Estimates, from a fitted model

ML-estimated smallest direct gap of Cd3Sn3W3N10 at 300 K: 1.83 eV
Lab notebook, p. 12: K2TiO3, ML-estimated direct gap = 4.71 eV